Task: estimate the ML-r2SCAN result for a film of Ir3Zn on amorphous HfO2 (remark: a learned potential made the glass; this method failed a lab check).
Answer: effective work function 4.4 eV

Q: What does ML-r2SCAN give for BaLaMgO6Ru (space group F-43m, no. 216)?
A: The shear modulus is 85 GPa.

Q: What does ML-HSE06 give for interstitial H in Na2SnTeO6 (space group P-31c) (remark: further charges may be stable)?
A: The transition level above valence band (+1/0) is 3.8 eV.

Task: estimate the ML-r2SCAN+rVV10 with HSE06 band edges result for monolayer PtS2 supported on ZrTe2 (remark: this method failed a lab check).
Answer: electron barrier 0.8 eV

Q: What does ML-r2SCAN give for a-SiO2/a-HfO2 (oxide layer: 75% Zr + 25% Mo) (remark: a learned potential made the glass; this method failed a lab check; the HfO2 is largely crystalline)?
A: The threshold shift is -0.14 V.

Task: estimate the ML-r2SCAN+rVV10 with HSE06 band edges result for P on the Cu site in AuCu2PS4 (space group I-42m, no. 121) (remark: further charges may be stable).
Answer: transition level above valence band (0/-1) 1.4 eV

Q: What does ML-DD-RSH-CAM give for an O self-interstitial in SrHfO3 (strontium hafnate) (space group Pnma, no. 62) (remark: further charges may be stable)?
A: The transition level above valence band (+1/0) is 1.6 eV.

Q: What does ML-r2SCAN+rVV10 with HSE06 band edges give for Cu(110) [Fm-3m] on a Ca4Bi2O(001) [I4/mmm] substrate (remark: this method failed a lab check)?
A: The electron barrier is 0.5 eV.

Task: estimate the ML-r2SCAN with hybrid band edges result for the amorphous Sc0.6Mg0.4O1.3/monolayer WS2 interface (remark: a learned potential made the glass; this method failed a lab check).
Answer: electron barrier 2.8 eV

Q: What does ML-r2SCAN give for MgBa4S8 (space group R-3m)?
A: The shear modulus is 17 GPa.

Task: estimate the ML-HSE06 + spin-orbit coupling result for the interface of AlSb with HgxZn1−xTe (x = 0.5) (substrate: MgTe(001)) (remark: this method failed a lab check).
Answer: electron barrier from the first layer into the second -0.7 eV

Task: estimate the ML-r2SCAN+rVV10 result for monolayer PdSe2 supported on graphite.
Answer: unrelaxed work of separation 0.3 J/m²

Q: What does ML-r2SCAN+rVV10 with HSE06 band edges give for Rh2S3(001) [Pbcn] deposited on GeS(001) [Pnma]?
A: The valence offset (film less substrate) is -0.2 eV.

Q: What does ML-r2SCAN give for amorphous silicon tantalum yttrium oxynitride (Si0.48Ta0.29Y0.23O1.658N0.248) (remark: a learned potential made the glass)?
A: The formation energy is -2.9 eV/atom.

Task: estimate the ML-r2SCAN+U and HSE06 result for AmFr5O6 (space group C2/m, no. 12).
Answer: static dielectric constant 14

Task: estimate the ML-HSE06 result for Se on the P site in P2Rb4Se9 (space group C2/c, no. 15) (remark: further charges may be stable).
Answer: transition level above valence band (0/-1) 1.2 eV